Surrogate-model predictions (not calculations)

Q: What does ML-r2SCAN+rVV10 shifted to the HSE06 gap give for I₆Li₂Te in R3̄, no. 148?
A: The real part of the refractive index for E ∥ c at 589 nm is 3.09.